Compound; Space group; System; Method; Ionization potential [eV]
Fe3Ca20Ge2N20(101) surface; Ibca, no. 73; -; ML-r2SCAN; 2.55
TlMg2SbO6; R3; (21-31) surface; ML-r2SCAN+rVV10; 6.37
MgNaSb(001) surface; Pbca, no. 61; -; ML-r2SCAN; 3.36
Y2BiO3F3(010) surface; Pca21, no. 29; -; ML-r2SCAN; 6.46